# Predictions of a model fitted to DFT for known or invented materials (not simulated directly)

ML-r²SCAN with HSE06 band edges run on ScB2/β-Ga2O3(100) (remark: this method failed a lab check) finished: hole injection barrier = 4.10 eV
ML-r2SCAN run on monoclinic Al3C3Sc2V4 in Pm, #6 finished: interband imaginary permittivity ε″ at 3 eV = 14.0
ML-r²SCAN with HSE06 band edges run on ZrW2/3C-SiC(100) (remark: this method failed a lab check) finished: hole injection barrier = 1.79 eV
ML-r2SCAN run on orthorhombic Au3CuGe2 in Pmc2_1, #26 finished: Fermi-level spin polarization magnitude = 2.3 %
ML-r2SCAN run on monoclinic As2CdCsO9P in Pm, #6 finished: stiffness matrix element C44 = 20.4 GPa
ML-r²SCAN+rVV10 run on I41/amd Sn(100) on Pm-3m SrMg(110) finished: contact potential difference V_CPD = 1.13 eV
ML-r2SCAN run on monoclinic Ba14Cu7Rh4W14Y3 in C2, #5 finished: R at λ = 633 nm = 47.4 %
ML-r2SCAN run on rhombohedral Ag6Ce5Li4S15 in R3, #146, at T = 300 K finished: 90% thermal conductivity accumulation frequency = 84 cm^-1
ML-r²SCAN+rVV10 run on orthorhombic Ag2GeRaSe4 in I222, #23 finished: vib. free energy (600 K) = -231 meV atom⁻¹
ML-r2SCAN run on hexagonal GaLa18Ru2Ta6 in P6/mmm, #191 finished: estimated Eg (with SOC) = 0.00 eV
ML-r²SCAN+rVV10 run on monoclinic AgLaS3Sn in P2_1, #4 finished: energy distance from the lowest conduction band to the next = 0.18 eV
ML-r2SCAN run on cubic Ga5Mn2Ti in I-43m, #217 finished: interband imaginary permittivity ε″ at 0.75 eV = 40.3
ML-r2SCAN run on orthorhombic BaCaO2 in Cmcm, #63 finished: electron Fröhlich coupling constant = 3.06
ML-r²SCAN and r²SCAN+rVV10 run on Ga2S3 in I41md finished: highest polar longitudinal optical phonon frequency = 418 cm^-1
ML-r2SCAN run on monoclinic Nb5O30V7 in Pm, #6 finished: zero-point energy = 73.5 meV atom⁻¹
ML-r²SCAN+rVV10 run on monoclinic trivanadium pentoxide in C2/c, #15 finished: energy by which FM order is favored over the best competing order = 9 meV per magnetic atom
ML-HSE06 run on monoclinic IrPSe4 in C2/m, #12 finished: birefringence Δn = 1.026
ML-r2SCAN run on cubic CrCu2Hg3InIr in F-43m, #216 finished: binding energy per atom relative to free atoms (SOC included) = 2.59 eV atom⁻¹
ML-r2SCAN run on cubic Ir2Ti3Zn in Fd-3m, #227 finished: interband imaginary permittivity ε″ at 5 eV = 11.7
ML-r2SCAN run on orthorhombic BaHo2O5Pt in Pnma, #62 finished: stiffness matrix element C11 = 232 GPa
ML-r2SCAN run on monoclinic AsGe2Mg2P3 in C2, #5 finished: electron polaron binding energy Ep = 10 meV
ML-r²SCAN shifted to the HSE06 gap run on rhombohedral HfNi2S6Ti in R-3m, #166 finished: linear absorption coefficient (direct transitions, 589 nm) = 35.3 per μm
ML-r2SCAN run on rhombohedral C36HfMo17 in R-3m, #166 finished: mean atomic volume = 9.41 Å3/atom
ML-r2SCAN run on Sr5Th2Cu7Bi3S17 in Imm2 finished: largest longitudinal piezoelectric voltage constant = 52 mV m/N